# Machine-learning estimates for known or invented materials (not simulated directly)

With ML-r2SCAN on a learned potential's paths, we obtain for interstitial Se (Se(i)) diffusion in orthorhombic Ta8CoSe8 [Pnma, orthorhombic] (path: the easiest) an activation barrier for hopping of 0.70 eV.

Calculations on orthorhombic Zn2Ca5Si2Se2S9 [Ama2, orthorhombic] with ML-r2SCAN+rVV10 yield an estimated band gap of 3.08 eV.

With ML-r2SCAN+U, we obtain for monoclinic CoLi2Na2GeN3O3 [C2, monoclinic] a valence-band hole effective mass of 3.6 m₀.

Calculations on the (10-14) facet of rhombohedral FeTaC2 [R-3m, rhombohedral] with ML-r²SCAN yield a r²SCAN adsorption energy of CO of -1.32 eV.

Calculations on AgMg(110)/α-silicon nitride-structured Si3N4(0001) with ML-r2SCAN+rVV10 (remark: this method failed a lab check) yield a separation work of 1.75 J m⁻².

With ML-r²SCAN, we obtain for the (221) surface of Ag8MgAl6TcF32 [P-1] a valence band maximum below the vacuum level of 6.34 eV.

Calculations on tetragonal niobium oxytrichloride (NbOCl3) [P-42_1m, tetragonal] with ML-r2SCAN+rVV10 (remark: without LO-TO splitting) yield a highest optical phonon frequency at Γ of 718 cm-1.

Calculations on monoclinic SnCa2SrTe4 [Cm, monoclinic] with ML-HSE yield an estimated band gap of 1.36 eV.

Calculations on monolayer PtTe2 in contact with Os(0001) with ML-r2SCAN+rVV10 yield an unrelaxed interfacial cleavage energy of 1.83 J m⁻².

With ML-r²SCAN, we obtain for rhombohedral Al3Zr2Mg [R-3m, rhombohedral] a ħω_p of 2.83 eV.

Calculations on BL Cu2GaSe3 with ML-r2SCAN+rVV10 (remark: this method failed a lab check) yield a work of adhesion (Wad) of 0.355 J m⁻².

Calculations on a dilute P impurity in hexagonal aluminum (Al) [P6_3/mmc, hexagonal] with ML-r²SCAN yield a solution enthalpy referenced to the pure solute element of 0.66 eV.